| formula | functional | remark | conduction band offset (In₀.₀₆₂₅Al₀.₆₂₅Ga₀.₃₁₂₅N relative to In₀.₀₆₂₅Al₀.₉₃₇₅N) [eV] |
|---|---|---|---|
| In0.0625Al0.9375N/In0.0625Al0.625Ga0.3125N on Al0.25Ga0.75N(0001) | ML-HSE06 + SOC | this method failed a lab check | -0.48 |